Estimates, from a fitted model

Columns: ML-estimated bandgap [electron volts]; ML-estimated atomic volume Ω [Å³]; ML-estimated formation enthalpy [eV atom⁻¹]
Ca2MnMoS6 | 1.53 22 -1.37
CsPrS4Si | 3.69 27 -1.70
Ga3CuK2O6 | 2.81 15.0 -1.97
TlY(TeO3)2 | 3.24 17.2 -1.82
Na9Ho3Re2Sn6O28 | 2.83 12.5 -2.27
AlN3O9 (#173) | 5.05 13.5 -0.79
Al0.135Ga0.365In0.475Au0.025P | 1.91 23 -0.44
YGaOSe0.8S1.2 | 2.51 19.8 -2.14
K4H4W5S2O23 | 3.94 14.0 -1.92
Ba2Zn0.9Mg0.1Se3 | 2.73 30 -1.87
Ag2CdCsSbSe4 | 1.79 29 -0.51
PbPdAg2ZnSe6 | 0.76 24 -0.31
CsTiSe2 | 1.09 30 -1.44
VSmSe2O8 | 2.65 13.4 -2.01
NiLi2Si3O8 | 5.14 10.9 -2.74
Be3CdTe4 (F-43m) | 2.68 25 -0.44
Sr0.2Pb1.8O3 | 1.97 15.4 -1.24
RbCa0.85Ba0.15F3 | 10.56 18.4 -3.72
Zn2K2S3 (#15) | 3.73 24 -1.24
NiCaSeO | 1.08 17.2 -1.69
Zn2.97Cu0.03As2O6 | 3.57 14.8 -1.61
Ta6PSb3O25 | 4.00 13.2 -2.56
MoCaBa2S6 | 1.37 25 -1.68
Yb6Mn4Sn2O21 | 2.38 11.3 -2.83